# Surrogate-model predictions (not calculations)

Calculations on amorphous H$_{45}$O$_5$P$_{50}$ (mass density 1.844 g cm⁻³) with ML-r²SCAN+rVV10 (remark: a learned potential made the glass) yield a Young's modulus of 34.5 GPa.
Calculations on the InAlAs$_2$–Sr$_{0.8}$Si$_{0.2}$O$_{1.2}$ interface with ML-r²SCAN with hybrid band edges (remark: a learned potential made the glass; this method failed a lab check) yield an electron barrier of 1.53 eV.
With ML-DFT-r2SCAN, we obtain for BeZr on amorphous Al2O3 (remark: a learned potential made the glass; this method failed a lab check) an effective work function of 3.64 eV.
With ML-DFT-r2SCAN, we obtain for trigonal BaB$_3$N$_3$F$_2$ in #150 a mean lattice thermal conductivity with one isotope of each element at 300 K by the Boltzmann equation in r2SCAN of 9.5 W/(m K).
With ML-r²SCAN+U, we obtain for TbGdAg2O4 in P-1 a hole mass of 2.61 m_e.
With an ML model of a dielectric-dependent hybrid with spin–orbit coupling, we obtain for Ba0.5Sr0.5Sn0.5Ti0.5O3/Ba0.5Sr0.5TiO3 on PrScO3(001) (remark: this method failed a lab check) an electron barrier from the first layer into the second of -1.23 eV.
Calculations on Nb2VFe2Ag2Mo in Pmm2 with ML-DFT-r2SCAN yield a bulk modulus of 151 GPa.
Calculations on monoclinic Sn$_{12}$Te$_5$As$_4$Se$_{19}$ in #7 with ML-r²SCAN+rVV10 (remark: without LO-TO splitting) yield a top optical phonon of 238 cm⁻¹.
With ML-r²SCAN+rVV10, we obtain for amorphous B$_{0.54}$Si$_{0.33}$H$_{0.13}$ (mass density 2.109 g cm⁻³) (remark: a learned potential made the glass) a Young's modulus of 136 GPa.
Calculations on Sc4S in R-3m with ML-DFT-r2SCAN yield a bulk modulus of 64 GPa.
Calculations on tetragonal InGaAs$_2$(100) [zincblende (110)] with a cubic LaS(100) overlayer with ML-r²SCAN+rVV10 (remark: this method failed a lab check) yield a work of separation of 1.20 J/m².
With ML-DFT-r2SCAN, we obtain for Ca2Ga2Ge2Mo3O18 in Pca21 a bulk modulus of 101 GPa.
Calculations on Hf3Mo3MnSi in R3 with ML-DFT-r2SCAN yield a bulk modulus of 168 GPa.
Calculations on trigonal NiGa$_3$O$_3$ in #164 with ML-DFT-r2SCAN (remark: without LO-TO splitting) yield a top optical phonon of 617 cm⁻¹.
With ML-r²SCAN+rVV10 with HSE06 band edges, we obtain for a L12 NbRh$_3$(111) contact to rhombohedral NaBiO$_3$(0001) (remark: this method failed a lab check) an electron barrier of -0.71 eV.
Calculations on Na2Ca2Hf5Al11 in R-3m with ML-DFT-r2SCAN yield an estimated band gap of 0.00 eV.
Calculations on tetragonal Nb$_3$PtSe$_8$ in #87 with ML-r²SCAN+rVV10 yield a plasma frequency of 2.12 eV.
With ML-HSE06 with spin–orbit coupling, we obtain for an In$_{0.75}$Ga$_{0.25}$As/Cd$_{0.3125}$Mg$_{0.6875}$S$_{0.0625}$Se$_{0.9375}$ heterostructure, pseudomorphic on GaSb(110) (remark: this method failed a lab check) a hole barrier from the first layer into the second of 1.45 eV.
Calculations on the (010) face of orthorhombic PrScS$_3$ in #62 (from the bulk band edges) with ML-DFT-HSE06 (remark: 4f levels left out) yield an ionization potential of 5.73 eV.
With ML-DFT-r2SCAN, we obtain for the (10-10) surface of PdTa4S8 in P63/mmc a surface energy of 1.03 J/m².
Calculations on R-3 MgPdF6(0001) on P63/mmc WSe2(0001), fit 2 with ML-r²SCAN+rVV10 with HSE06 band edges yield a valence offset (film less substrate) of -3.63 eV.
With ML-DFT-r2SCAN, we obtain for hexagonal Y$_3$RhIn$_3$Ge$_2$ in #189 a shear modulus of 56 GPa.
Calculations on amorphous Hf$_{0.76}$Ba$_{0.24}$O$_{1.76}$ with ML-r²SCAN+rVV10 (remark: a learned potential made the glass) yield a density of 8.15 g/cm³.
Calculations on hexagonal KZr$_2$O$_3$ in #194 with ML-DFT-r2SCAN yield a mean linear thermal expansion at 300 K of 10.1 ppm/K.